Estimates for ideal, clean interfaces

- VB(010) [Cmcm] grown on FeB(110) [Pnma]: ML-estimated r2SCAN+rVV10 interfacial work of separation 5.01 J m-2
- YH₂(111) [Fm3̄m] grown on ZrN(100) [Fm3̄m]: ML-estimated r2SCAN+rVV10 interfacial work of separation 1.73 J m-2
- Fm-3m Pd(100) on I-42m Cu2CdSnTe4(103): ML-estimated r2SCAN+rVV10 (remark: this method failed a lab check: work of separation) interfacial work of separation 2.49 J m-2
- Rh(111) on WSi2(110) (molybdenum disilicide structure): ML-estimated r2SCAN+rVV10 (remark: this method has passed no lab check, and failed one on pairs that react) interfacial work of separation 4.92 J m-2